# Values estimated by a neural network for possibly hypothetical materials

Task: estimate the ML-r²SCAN result for Zr2BSe (#166).
Answer: Im ε_inter at ħω = 3 eV 11

Task: estimate the ML-r²SCAN result for Ga3AuLa3 (#12).
Answer: Im ε_inter at ħω = 0.5 eV 55

Task: estimate the ML-r²SCAN result for Al2Cu13S16 (#12).
Answer: volume 17 Å³ per atom

Q: What does ML-r²SCAN give for the (010) surface of TeBi2O6 (Fddd)?
A: The occupied surface-state energy relative to the VBM is 0.24 eV.

Task: estimate the ML-r²SCAN result for ScMg2Pd2Ga (Pmc21).
Answer: unscreened plasma energy (minimum over polarisation directions) 3.4 eV

Q: What does ML-r2SCAN+U give for CdTi2BaS2O11 (#50)?
A: The frequency of the uppermost LO branch as q → 0 is 1201 cm-1.

Task: estimate the ML-r²SCAN result for Mo(Se2O4)(OH)2 (C2/c).
Answer: lattice vibrational free energy at 50 K 110 meV/atom

Q: What does ML-r²SCAN give for Mg3IrLa2Ge4 (#115)?
A: The colour parameter L* is 78.